Rough figures, taken from calculations and perturbed at random

According to approximate HSE06, the (Ba_{Hf} + Cu_{i}) complex in monoclinic hafnium oxide has a transition level above valence band (+1/0) of 1.28 eV.
At the approximate HSE06 level, Al on Zr's site next to Sr on Hf's site in HfZrO4 in Pc (an ordered alloy) (remark: the host may rearrange around Al_Zr–Sr_Hf(-1)) shows a transition level above valence band (-1/-3) of 1.67 eV.
According to approximate HSE06, the (Cd_{Ga} + Si_{Ga}) complex in alpha-gallium nitride has a transition level above valence band (+1/0) of 0.71 eV.
At the approximate HSE06 level, the (F_{C} + Ge_{Si}) complex in 4H-silicon carbide in #186 shows a binding energy (positive if they attract) (Fermi level at the conduction band's bottom) of 0.99 eV.
According to approximate HSE06, the (Be_{Ga} + In_{Ga}) complex in monoclinic gallium oxide has a transition level above valence band (+1/0) of 0.84 eV.
At the approximate HSE06 level, the (V_{Mg} + H_{i}) complex in magnesium oxide in #225 shows a transition level below conduction band (-1/-3) of 0.49 eV.
At the approximate HSE06 level, Au_{i} diffusion in bixbyite yttrium oxide (q = +1) shows a migration barrier (in all three dimensions) of 0.82 eV.
According to approximate HSE06, the Zn_{Si} defect in diamond cubic silicon in #227 (remark: at or just beyond a band edge in HSE06) has a transition level above valence band (+1/0) of -0.05 eV.